ML-r2SCAN+U gives tetragonal NbCrO4(110) surface (#109) (from the bulk band edges) an IP of 7.05 eV.
ML-r2SCANh predicts that orthorhombic HgBe2S3 (#36) has a static k value of 10.4.
ML-DFT (r2SCAN) gives monoclinic Ta3Ga3Al(100) surface (#12) a work function of 4.38 eV.
ML-DFT (r2SCAN) predicts that a dilute Mn solute in Bi (Fd-3m) has a ΔH_sol (elemental solute reference) of 0.79 eV.
ML-r2SCAN+rVV10 with HSE06 band edges predicts that I4/mmm WSi2(101) on P4/nmm LaOF(001) (remark: this method failed a lab check) has an electron barrier height of 3.04 eV.
ML-DFT (r2SCAN) predicts that tetragonal Y3TaRu4 (#123) has a shear modulus G of 67 GPa.
ML-HSE06 with spin-orbit coupling gives monoclinic MgPd3P2 (#12) an estimated E_g of 0.00 eV.
ML-r2SCAN, over all directions gives orthorhombic NiInPaS3 (#63) an electron effective mass m* of 8.3 mₑ.
ML-DFT (r2SCAN) gives Ba2ZnSi (P21/m) an ω_p of 0.90 eV.
ML-r2SCAN+rVV10 gives one tellurium and one thorium atom with their lattice sites swapped in orthorhombic ThTe5 (#63) (charge: 0) an antisite pair formation energy (nearby sites) of 1.94 eV.
an ML model of the study of a defect (r2SCAN, against HSE06's band edges) predicts that Cd on Si's site in Cd3Ga2Si2As4S4 (P-4) (remark: further charges may be stable) has a defect formation energy at mid-gap under the most favorable growth conditions of 1.63 eV.
ML-DFT (r2SCAN) predicts that tetragonal Ta4BeB(201) surface (#125) has a work function of 4.38 eV.
ML-DFT (r2SCAN) gives rhombohedral La2Ir3Al (#166) an E_form of -0.86 eV per atom.
ML-hybrid DFT (HSE06) predicts that the W_Te defect in triclinic TeSO5 (#2) (remark: further charges may be stable) has a charge-state transition level (+/0) referenced to the VBM of 2.88 eV.
ML-r2SCAN+rVV10 with HSE06 band edges predicts that the CuPd (110)–Si2N2O (110) interface has an electron barrier height of 4.46 eV.
ML-r2SCAN+rVV10 with HSE06 band edges gives HoHg (100) on a SnO (001) substrate (remark: this method failed a lab check; 4f levels left out) an electron barrier height of -0.14 eV.
ML-r2SCAN+rVV10 with HSE06 band edges gives ZrRu (100) on a ZnSb2O6 (101) substrate (remark: this method failed a lab check) an electron barrier height of -0.58 eV.
ML-DFT (r2SCAN) predicts that rhombohedral ZrTiIr9PdO21 (#166) has an E_form of -1.20 eV per atom.
ML-DFT (r2SCAN) gives the interface between NbZn3 and GaSb (110) an areal energy density of the interface of 0.96 J/m2.
an ML model of a calculation of effective masses (r2SCAN on HSE06's structure, without spin-orbit coupling) predicts that rhombohedral BaSr2V2O8 (#166) has a ⟨m_h*⟩ of 3.20 mₑ.
ML-DFT (PBEsol) predicts that tetragonal Ag2Pd14Bi9 (#87) has an estimated E_g of 0.00 eV.
ML-DFT (r2SCAN) predicts that monoclinic C3LaO4 (#12) has an estimated E_g of 3.02 eV.
ML-r2SCAN+rVV10 with HSE06 band edges predicts that the Ga (010)–β-gallia-structured Al2O3 (100) interface has an electron barrier height of 3.32 eV.
ML-DFT (r2SCAN) gives rhombohedral La3AsS3(01-12) surface (#161) a surface formation energy of 0.84 J/m2.
ML-r2SCAN+rVV10 predicts that a film of InOF (011) on TlGa (11-20) (R-3m) (remark: this method failed a lab check) has a work of interfacial separation of 0.93 J/m2.
ML-r2SCAN+rVV10 predicts that Ru3La3ScS8 (R-3m) has an estimated E_g of 0.00 eV.
an ML model of a dielectric-dependent hybrid+SOC predicts that the BaxPb1−xTiO3 (x = 0.5)/SrxPb1−xHfO3 (x = 0.5) heterojunction, coherently strained to (001)-oriented SrZrO3 (remark: this method failed a lab check) has a conduction band offset E_c(Sr0.5Pb0.5HfO3) − E_c(Ba0.5Pb0.5TiO3) of 1.65 eV.
ML-r2SCAN+rVV10 gives trigonal Li9Al3Te2W3S18(10-10) surface (#156) an IP of 4.99 eV.
ML-r2SCAN with HSE06 band edges predicts that the Ga_C defect in rhombohedral Al3SiBC4 (#160) (growth conditions most conducive to defect formation) (remark: further charges may be stable) has a defect formation energy with E_F halfway between the VBM and CBM of 4.44 eV.
ML-DFT (r2SCAN) predicts that Cs2Gd4Cu4S9 (C2/m) has a m_h* of 1.34 mₑ.
ML-r2SCAN+rVV10 predicts that amorphous 36.1Ga2O3–63.9ZrO2 (mol%) (remark: a learned potential made the glass) has an E of 125 GPa.
ML-DFT (r2SCAN) predicts that one yttrium and one platinum atom with their lattice sites swapped in monoclinic Sr4Y8Pd9Pt2Au (#6) (charge: 0) has an antisite pair formation energy (nearby sites) of 2.43 eV.